Estimates, from a fitted model

For each compound: ML-estimated effective mass [m0]; ML-estimated atomic volume [Å³]; ML-estimated thermal conductivity k [W/(cm K)]
LuRhSeS<sub>6</sub>, 0.91 20 0.0317
Ag<sub>6</sub>GeMoO<sub>8</sub>, 0.70 14.4 0.0091
KCdSb (P6<sub>3</sub>/mmc, No. 194), 0.066 33 0.0187
TlCrCoO<sub>4</sub>, 0.82 12.8 0.0306
Mg<sub>1.15</sub>In<sub>1.7</sub>Ge<sub>0.0045</sub>Sn<sub>0.1455</sub>O<sub>4</sub>, 0.286 12.0 0.060
TlO, 0.56 17.6 0.0195
Ga<sub>2</sub>GeSe<sub>4</sub> (I-4, No. 82), 0.464 25 0.0143
Mg3GaFeO6, 8.6 10.2 0.070